Within ML-r²SCAN+rVV10, NaTmS$_2$(0001) (R$\bar{3}$m) with a KNdTe$_2$(0001) (R$\bar{3}$m) overlayer (remark: this method failed a lab check) is found to have an ideal work of separation of 1.01 J m-2.
Within ML-r²SCAN+rVV10, Fm-3m Pt(100) on P63/m Ti3Se4(11-20) (remark: this method failed a lab check) is found to have an ideal work of separation of 2.36 J m-2.
MnF$_2$(100) (P4$_2$/mnm) with a ZrO$_2$(110) (Pca2$_1$) overlayer was studied in ML-r²SCAN+rVV10 (remark: this method failed a lab check), where its ideal work of separation equals 1.27 J m-2.
CoSi(100) (P2$_1$3) with a ThO$_2$(111) (Fm$\bar{3}$m) overlayer was studied in ML-r²SCAN+rVV10 (remark: this method failed a lab check), where its ideal work of separation equals 1.35 J m-2.